Estimates, from a fitted model

Columns: ML-estimated band gap [electronvolts]; ML-estimated melting point [kelvins]; ML-estimated total thermal conductivity [W/m·K]; ML-estimated volume per atom [Å³]; ML-estimated bulk modulus B [GPa]
MgSnP2 | 1.9 1190 7.8 24.7 63
TlNbK2Se4 | 2.1 998 0.57 31.6 17.6
Li2La2GeO6 [Cc] | 5.3 1621 2.22 12.42 104
K3TaO4 [P2/c] | 4.7 1368 1.68 17.72 46.3
Hg3SbO4Br | 2.6 841 0.88 18.17 49.6
tetragonal ZnYNdTe4 [I-4] | 0.9 1416 0.84 31.4 39.3
Al3Cd4GdO10 | 3.7 1695 2.47 12.46 148
CuMgSe2 | 1.2 1215 6.5 21.9 59